NdN(100)/InSb(100) heterointerface; ML-r²SCAN+rVV10 with HSE06 band edges (remark: 4f levels left out); valence band offset ΔE_v (positive if lower in InSb) -0.7 eV
Fm-3m CdO(100) on Pm-3m SrTiO3(110); ML-r²SCAN+rVV10 with HSE06 band edges; valence band offset ΔE_v (positive if lower in SrTiO₃) 0.1 eV
monoclinic HfO₂(111)/BaZrO₃(100) heterointerface; ML-r²SCAN+rVV10 with HSE06 band edges; valence band offset ΔE_v (positive if lower in BaZrO₃) -0.4 eV
Ba₃P₄(010)/KDyS₂(10-14) heterointerface; ML-r²SCAN+rVV10 with HSE06 band edges (remark: 4f levels left out); valence band offset ΔE_v (positive if lower in KDyS₂) 1.6 eV